formula & symmetry & functional & unscreened plasma frequency [eV] \\
\hline
Zn5La4Sr & No. 123 & ML-DFT (r2SCAN) & 3.47 \\
Y3Zr3ScAg & P-4m2 & ML-DFT (r2SCAN) & 2.36 \\
ordered NiGa0.75Al0.25 & No. 123 & ML-DFT (r2SCAN) & 6.78 \\
Ta2ScC3 & No. 164 & ML-DFT (r2SCAN) & 5.05 \\